Estimated by a model fitted to DFT

| compound | space group | system | functional | result |
|---|---|---|---|---|
| GeO2 | P42/mnm | W interstitial carrying total charge 0, rutile | ML-estimated HSE06 | long-range migration barrier 1.92 eV |
| SiC | - | Hf_int, q = +2, 4H | estimated HSE06 | hopping barrier for long-range diffusion 2.37 eV |
| SiO2 | - | Se_O–V_O complex in the 0 charge state, α-quartz | ML-r2SCAN | migration energy 4.98 eV |
| zinc-blende ZnS | - | Sn_Zn with a neighbouring V_Zn with charge 0 | ML-r2SCAN | diffusion barrier 1.79 eV |